Surrogate-model predictions

tetragonal rutile SnO$_{2}$, pair made of a Be interstitial defect and a Ni interstitial defect (Be$_\text{i}$–Ni$_\text{i}$) | ML-hybrid DFT (HSE06) | binding energy (positive if they attract) (Be_i(+2) + Ni_i(0) + 2 e⁻ → Be_i–Ni_i(0)) 0.38 eV
3C-SiC, pair made of an Al atom occupying a Si lattice site and a Zn atom occupying a C lattice site (Al$_\text{Si}$–Zn$_\text{C}$) | ML-hybrid DFT (HSE06) | binding energy (positive if they attract) (Fermi level at mid-gap) 0.58 eV
diamond cubic Si [Fd-3m], pair made of a substitutional P atom and a H interstitial defect (P$_\text{Si}$–H$_\text{i}$) | estimated hybrid DFT (HSE06) | binding energy (positive if they attract) (Fermi level at mid-gap) 0.5 eV
alpha-quartz SiO$_{2}$ [P3$_{2}$21], pair made of a Ga atom occupying a Si lattice site and a Sn atom occupying a Si lattice site (Ga$_\text{Si}$–Sn$_\text{Si}$) | ML-predicted hybrid DFT (HSE06) | binding energy (positive if they attract) (Ga_Si(+1) + Sn_Si(0) → Ga_Si–Sn_Si(+1)) 0.17 eV